Estimates for ideal, clean interfaces

At the ML-r2SCAN+rVV10 level, Fm-3m KH(100) on F-43m ZnS(100) shows a work of separation of 0.9 J/m².